Machine-learning estimates, not calculations

diamond cubic silicon, interstitial N next to interstitial vanadium | ML-predicted HSE06 (remark: shallow levels aren't counted) | transition level above valence band (+1/0): 0.7 eV
HfZrO4 in Pc, Sc_Hf-Ta_Zr complex, an ordered alloy | surrogate HSE06 | stabilization energy of the pair in Sc_Hf(-1) + Ta_Zr(+1) → Sc_Hf–Ta_Zr(0): 0.25 eV